{"formula": "Se0.61Ta0.23Si0.16 glass", "xc": "ML-r2SCAN with HSE06's shift", "remark": "a learned potential made the glass; this method failed a lab check", "predicted Tauc gap [eV]": 1.91}
{"formula": "boron zinc oxynitride glass (B0.87Zn0.13O1.062N0.249)", "xc": "ML-r2SCAN with HSE06's shift", "remark": "a learned potential made the glass; this method failed a lab check", "predicted Tauc gap [eV]": 5.46}
{"formula": "amorphous Ti60Ga20Si12Nb8 oxide", "xc": "ML-r2SCAN with HSE06's shift", "remark": "a learned potential made the glass; this method failed a lab check", "predicted Tauc gap [eV]": 4.17}
{"formula": "Se0.51W0.4Ag0.09 glass", "xc": "ML-r2SCAN with HSE06's shift", "remark": "a learned potential made the glass; this method failed a lab check", "predicted Tauc gap [eV]": 1.85}